## Ca$_{2}$BiInO$_{6}$ (R3)
ML-DFT (r2SCAN) results
compression modulus: 128 GPa

## bilayer LiAlP2S6
ML-r2SCAN+rVV10 results
remark: this method failed a lab check
interlayer separation energy: 0.230 J m⁻²

## P4$_{2}$/mnm TiO$_{2}$(100)/Pm-3n Nb$_{3}$Ge(100)
ML-r2SCAN+rVV10 results
remark: this method failed a lab check
work of interfacial separation: 2.21 J m⁻²

## Sr$_{3}$MgV$_{4}$CuO$_{15}$(1 0 -1) (P1)
an ML model of the study of adsorption in HSE06 (starting from r2SCAN's structures) results
adsorption energy E$_{ads}$ of NH$_{3}$ calculated with the HSE06 hybrid functional: -1.07 eV